Estimates, from a fitted model

Each compound, then its ML-estimated volume per atom [Å³ per atom]
Li3GdO3: 10.5
Mo3I11O2: 34
zinc mercury platinum selenide Zn0.1Hg0.9Pt2Se3: 21
KV2AsSe10: 26
Pd2BRh2: 12.6
Ca2Cd(OH)6: 10.0
BiH9C3SBr4 [C2/c, no. 15]: 16.3
Ba2AlC3O9F: 12.6